Hf2TaIn [P4/mmm] | ML-DFT (r2SCAN) | perceptual lightness L* 74
CePd2Ga2 [P4/nmm] | ML-DFT (r2SCAN) | atomisation energy per atom including spin-orbit effects 4.4 eV per atom
SrNiAl4 [Pmma] | ML-DFT (r2SCAN) | charge-current spin polarization Pj 18 %
Ti8V6P4CN3 [P4/mmm] | ML-DFT (r2SCAN) | single-crystal elastic constant C33 394 GPa